Output of a DFT surrogate (not calculations).

[ML-DFT (r2SCAN)] Co0.66Ga0.34 glass (remark: a learned potential made the glass): density = 8.62 g cm⁻³
[ML-DFT (r2SCAN)] amorphous Ti63Nb17Si20 (remark: a learned potential made the glass): density = 5.19 g cm⁻³
[ML-r2SCAN+rVV10] amorphous Nb0.73Si0.27O2.37 (remark: a learned potential made the glass): density = 3.61 g cm⁻³
[ML-r2SCAN+rVV10] amorphous aluminum silicon oxynitride (Si/(Al+Si) = 0.35, N/(N+O) = 0.3) (remark: a learned potential made the glass): density = 2.98 g cm⁻³